Q: What does ML-r2SCAN give for CrCu2Ir [I-4m2]?
A: The reflectance (633 nm) is 62.0 %.

Task: estimate the ML-r2SCAN result for monoclinic Ti2Cu24PdRh49 [C2/m].
Answer: volume 13.1 Å³ per atom

Task: estimate the ML-r2SCAN result for monoclinic Al2Ni6Ga [C2/m].
Answer: least unscreened plasma energy over polarisations 3.95 eV

Q: What does ML-r²SCAN+rVV10 give for Re(0001) on O-ended PtCoO2(0001) (delafossite structure) (remark: this method failed a lab check)?
A: The contact angle is 78 degrees.